Machine-learning estimates for possibly hypothetical materials (not first-principles results)

a film of tetragonal CuInSe₂(110) on cubic FeSi(110) was studied in ML-r2SCAN+rVV10 with HSE06 band edges, where its valence offset (film less substrate) equals -0.25 eV. F-43m VFeSb(110) on F-43m InP(100) was studied in ML-r2SCAN+rVV10 with HSE06 band edges, where its valence offset (film less substrate) equals 0.36 eV. a film of orthorhombic GdGaO₃(001) on hexagonal MoSe₂(0001) was studied in ML-r2SCAN+rVV10 with HSE06 band edges (remark: 4f levels left out), where its valence offset (film less substrate) equals -1.86 eV. Within ML-r2SCAN+rVV10 with HSE06 band edges, I41/amd LuVO4(110) on C2/c LuNbO4(110) is found to have a valence offset (film less substrate) of -0.91 eV.